Approximate values: calculated results with some random noise added.

At the approximate DFT-HSE06 level, the change in the band offsets of In$_{0.25}$Ga$_{0.75}$As relative to GaAs for In$_{0.25}$Ga$_{0.75}$As on (001) GaAs with N substitution for As at the interface (1.56×10¹⁴ atoms/cm²) is 0.04 eV.
When the rhenium–carbon complex (Re$_{W}$–C$_{S}$) in 2H-WS$_2$ (remark: at or just beyond a band edge in HSE06) is treated with approximate DFT-HSE06, the trap level E$_t$ − E$_v$ (+1/0) is about -0.4 eV.
Entry for the Ge/Si(111) heterojunction with Zn on an interfacial Ge or Si site (1.95×10¹⁴ atoms/cm²): approximate DFT-r2SCAN solute segregation energy ΔE$_{seg}$ referenced to a bulk-like site in Si = about -0.85 eV.
With exchange and correlation described by approximate DFT-r2SCAN, the upper bound for the barrier height of long-range 3-D migration for vacancy-mediated chromium diffusion on the nickel sublattice in orthorhombic NiSi (Pnma, #62) is about 2.8 eV.
Modelling the Ge/Si(001) heterojunction with Be on an interfacial Ge or Si site (0.84×10¹⁴ atoms/cm²) with approximate DFT-r2SCAN, one finds that the solute segregation energy ΔE$_{seg}$ referenced to a bulk-like site in Si is about -1.2 eV.
